- NdNO4 (P21/c): ML-HSE06 (remark: 4f levels left out) estimated band gap 5.6 eV
- Zr2InN (0001) (P63/mmc) deposited on BaSe (100) (Fm-3m): ML-r2SCAN+rVV10 with HSE06 band edges (remark: this method failed a lab check) electron barrier 0.0 eV
- BaO8Sn2U(011) slab (Cmcm, orthorhombic), from the bulk band edges: ML-HSE06 ionization potential 7.8 eV
- CrO10SrTh4 (P4/ncc, tetragonal): ML-HSE06 estimated band gap 3.1 eV